Sn2Ge2O7 [P2_1]
functional: ML-hybrid DFT (HSE06)
high-frequency dielectric constant ε∞: 3.78

CrKAs2O7 [P-1]
functional: ML-r2SCAN+U and HSE06
high-frequency dielectric constant ε∞: 3.06

Y2TiWO8 [C2]
functional: ML-DFT (r2SCAN)
electronic dielectric permittivity εel (r2SCAN meta-GGA): 4.66

CaGa2Ag4B4Se8S4 [P1]
functional: ML-DFT (r2SCAN)
electronic dielectric permittivity εel (r2SCAN meta-GGA): 6.68

SnZnF4 [P2_1/c]
functional: ML-hybrid DFT (HSE06)
high-frequency dielectric constant ε∞: 2.89

MoFr3F6 [Fm-3m]
functional: ML-hybrid DFT (HSE06)
high-frequency dielectric constant ε∞: 2.39

Ba2BCl7 [Pnma]
functional: ML-hybrid DFT (HSE06)
high-frequency dielectric constant ε∞: 2.91

VCs3TeS3 [Pm]
functional: ML-DFT (r2SCAN)
electronic dielectric permittivity εel (r2SCAN meta-GGA): 3.89

PbTlO2Br [P2_1/m]
functional: ML-DFT (r2SCAN)
electronic dielectric permittivity εel (r2SCAN meta-GGA): 5.33

Mg3Ca3Te7Se [Pnma]
functional: ML-DFT (r2SCAN)
electronic dielectric permittivity εel (r2SCAN meta-GGA): 9.0

KVPO4·H2O [Pc]
functional: ML-hybrid DFT (HSE06)
high-frequency dielectric constant ε∞: 2.79

Mg2Si2Sb3P [C2]
functional: ML-DFT (r2SCAN)
electronic dielectric permittivity εel (r2SCAN meta-GGA): 10.2

Mn2Fr3BrCl6 [R-3m]
functional: ML-r2SCAN+U+rVV10 and HSE06
high-frequency dielectric constant ε∞: 2.96

Mo8Zr3GeO32 [C2]
functional: ML-DFT (r2SCAN)
electronic dielectric permittivity εel (r2SCAN meta-GGA): 4.09

Ti2CaBaTe2O12 [P-1]
functional: ML-DFT (r2SCAN)
high-frequency dielectric constant ε∞: 3.89

InGd2S4Br [C2/m]
functional: ML-hybrid DFT (HSE06)
high-frequency dielectric constant ε∞: 6.26

GeO (germanous oxide) [Pca2_1]
functional: ML-r2SCAN and r2SCAN+rVV10
high-frequency dielectric constant ε∞: 5.48

Rb2AgVSe4 [Fddd]
functional: ML-DFT (r2SCAN)
electronic dielectric permittivity εel (r2SCAN meta-GGA): 4.94

PbSiO4 [I-4]
functional: ML-DFT (r2SCAN)
electronic dielectric permittivity εel (r2SCAN meta-GGA): 3.02

Mg3B7O13F [R3c]
functional: ML-hybrid DFT (HSE06)
high-frequency dielectric constant ε∞: 2.58

W3Tm2O12 [Pbcn]
functional: ML-hybrid DFT (HSE06)
high-frequency dielectric constant ε∞: 2.64

SiBiTeAsO6 [P-1]
functional: ML-r2SCAN+U and HSE06
high-frequency dielectric constant ε∞: 3.98

PtSeS [P-3m1]
functional: ML-DFT (r2SCAN)
electronic dielectric permittivity εel (r2SCAN meta-GGA): 16.1

In4Se3S [R3m]
functional: ML-DFT (r2SCAN)
electronic dielectric permittivity εel (r2SCAN meta-GGA): 6.89

LaBi2YO6 [R3]
functional: ML-hybrid DFT (HSE06)
high-frequency dielectric constant ε∞: 4.67

BaFeP2O7 [P21/c]
functional: ML-r2SCAN+U
high-frequency dielectric constant ε∞: 2.86

CrP2O6 [C2/c]
functional: ML-r2SCAN+U and HSE06
high-frequency dielectric constant ε∞: 2.65

Pb3Sr2SiO10 [P2_1]
functional: ML-DFT (r2SCAN)
electronic dielectric permittivity εel (r2SCAN meta-GGA): 4.50

MoTeSe [Pm]
functional: ML-DFT (r2SCAN)
electronic dielectric permittivity εel (r2SCAN meta-GGA): 14.3

FeBa2SbO6 [Fm-3m]
functional: ML-hybrid DFT (HSE06)
high-frequency dielectric constant ε∞: 4.65

Sn3CaF12 [P1]
functional: ML-PBEsol+U
high-frequency dielectric constant ε∞: 2.38

Al3Ba3N5 [P-1]
functional: ML-DFT (r2SCAN)
electronic dielectric permittivity εel (r2SCAN meta-GGA): 5.57